Output of a DFT surrogate:

Ir-Fe compound Ir4Fe [I4/m] by ML-r2SCAN -> shear modulus of elasticity 175 GPa